# Machine-learning estimates for possibly hypothetical materials

Calculations on strontium indium tin hydride (SrInSnH) (Pmc2_1, orthorhombic) with ML-r2SCAN meta-GGA yield a mh* of 0.25 m_e. Calculations on barium indium nitride (Ba3InN) (P6_3/mmc, hexagonal) with ML-r²SCAN+rVV10 yield a mh* of 0.7 m_e. Calculations on C3H5CuN4Se (P-1, triclinic) with ML-r²SCAN+rVV10 yield a mh* of 6 m_e. With ML-HSE06 with spin-orbit coupling where it matters, averaged at 300 K, over all directions, we obtain for RbBaSbSe4 (P21/m) a HSE06 mean hole effective mass mh* of 0.8 m_e. Calculations on Li2CaPuF8 (P-421m) with ML-r2SCAN meta-GGA yield a mh* of 35 m_e. Calculations on BiNbO5 (P2_1/c, monoclinic) with ML-r²SCAN+rVV10 yield a mh* of 4 m_e. Calculations on YbAlTe2SO7 (Pca21) with ML-r2SCAN meta-GGA yield a mh* of 15 m_e. With ML-r2SCAN meta-GGA, we obtain for Li2Na2O6RuSn (Imm2, orthorhombic) a mh* of 4 m_e.